Machine-learning estimates

- amorphous Si47Al32Y21 oxide: ML-r2SCAN (remark: a learned potential made the glass) low-frequency dielectric constant 7.8
- C₁₀H₁₀F₂P₆O₆ [P2₁/c]: ML-HSE06 predicted E_gap 5.06 eV